Estimates, from a fitted model

Columns: ML-estimated bulk modulus [GPa]; ML-estimated Debye temperature [K]; ML-estimated linear thermal expansivity [ppm/K]; ML-estimated mean atomic volume [Å³]
Ce1 P12 is 35.2 348 11 20
NdNiGe (P-62m) is 104 268 13 19.4
EuI3 is 17.0 116 25 40
MgH1.63F0.37 is 60 697 14 9.8
La3Sc3CrNiO13 is 150 461 9 12.6
As12 Os4 Tb1 is 149 348 8 18.0
H4 O5 Re1 Sr1 is 38.9 302 17 11.2
NaAl0.06V0.94F6 is 11.7 267 23 15.1